MnFrAs in P4/nmm was studied in ML-r²SCAN+rVV10, where its highest longitudinal phonon frequency at gamma equals 221 cm-1.
Within ML-r2SCAN, WBe2La2O7 in P-421m is found to have a highest longitudinal phonon frequency at gamma of 932 cm-1.
VSbO5 in C2/c was studied in ML-r2SCAN, where its highest longitudinal phonon frequency at gamma equals 1025 cm-1.
BaCsF3 in P-1 was studied in ML-r2SCAN, where its highest longitudinal phonon frequency at gamma equals 341 cm-1.
Mn3(PO4)2 in P-1 was studied in ML-r2SCAN, where its highest longitudinal phonon frequency at gamma equals 1175 cm-1.
Na3Pr4Te2AuO7 in P-1 was studied in ML-r2SCAN, where its highest longitudinal phonon frequency at gamma equals 586 cm-1.
Cu2ScAlO4 in P21/m was studied in ML-r2SCAN, where its highest longitudinal phonon frequency at gamma equals 816 cm-1.
RbDyTe2O8 in Pnna was studied in ML-r2SCAN, where its highest longitudinal phonon frequency at gamma equals 821 cm-1.
Within ML-r²SCAN+rVV10, BiGdO2Br2 in P4mm is found to have a highest longitudinal phonon frequency at gamma of 536 cm-1.
Hg3Rb2Se4 in Ibam was studied in ML-r²SCAN+rVV10, where its highest longitudinal phonon frequency at gamma equals 239 cm-1.
Within ML-r2SCAN, Ag2ZnSiSe4 in I-4 is found to have a highest longitudinal phonon frequency at gamma of 417 cm-1.
perovskite PdRbF3 was studied in ML-r2SCAN, where its highest longitudinal phonon frequency at gamma equals 494 cm-1.
Within ML-r²SCAN+rVV10, La2S3 in P21/m is found to have a highest longitudinal phonon frequency at gamma of 330 cm-1.
Within ML-r²SCAN+U, V2TiO5 in Cmcm is found to have a highest longitudinal phonon frequency at gamma of 820 cm-1.
Within ML-r2SCAN, NaCuSnO5 in P1 is found to have a highest longitudinal phonon frequency at gamma of 882 cm-1.
Within ML-r²SCAN+rVV10, Ag5Al5Be10S8O12 in C2/c is found to have a highest longitudinal phonon frequency at gamma of 982 cm-1.
Within ML-r2SCAN, Hf3FrH2Se7NO21 in P21/c is found to have a highest longitudinal phonon frequency at gamma of 3091 cm-1.
Within ML-r²SCAN+U, CoBaNa2P2O8 in P-3 is found to have a highest longitudinal phonon frequency at gamma of 1154 cm-1.
Within ML-r2SCAN, MoZrHgO6 in P312 is found to have a highest longitudinal phonon frequency at gamma of 789 cm-1.
Sc2Ba3O6 in I4/mmm was studied in ML-r2SCAN, where its highest longitudinal phonon frequency at gamma equals 673 cm-1.
Within ML-r2SCAN, Pt31GeS32 in R-3 is found to have a highest longitudinal phonon frequency at gamma of 425 cm-1.
Al6InH16 in P-1 was studied in ML-r²SCAN+rVV10, where its highest longitudinal phonon frequency at gamma equals 2103 cm-1.
MgN2O6 in Pa-3 was studied in ML-r2SCAN, where its highest longitudinal phonon frequency at gamma equals 1547 cm-1.
Within ML-r2SCAN, Cd2OSe in I-42d is found to have a highest longitudinal phonon frequency at gamma of 457 cm-1.
InFe2HfO6 in R3 was studied in ML-r²SCAN+U, where its highest longitudinal phonon frequency at gamma equals 662 cm-1.
Sr2Pd(PO4)2 in C2/m was studied in ML-r2SCAN, where its highest longitudinal phonon frequency at gamma equals 1184 cm-1.
Within ML-r²SCAN+rVV10, AgSrP in P63/mmc is found to have a highest longitudinal phonon frequency at gamma of 280 cm-1.
Within ML-r²SCAN+rVV10, AlPSe4 in I222 is found to have a highest longitudinal phonon frequency at gamma of 477 cm-1.
AgLi2Sb in Cmcm was studied in ML-r²SCAN+rVV10, where its highest longitudinal phonon frequency at gamma equals 344 cm-1.
Within ML-r²SCAN+rVV10, ordered Sn0.75Ge0.25Se in Pm is found to have a highest longitudinal phonon frequency at gamma of 214 cm-1.
Within ML-r2SCAN, Sn3SrS4 in Pm is found to have a highest longitudinal phonon frequency at gamma of 307 cm-1.
ordered Mg0.75Cd0.25Cu2SnTe4 in P-1 was studied in ML-r²SCAN+rVV10, where its highest longitudinal phonon frequency at gamma equals 267 cm-1.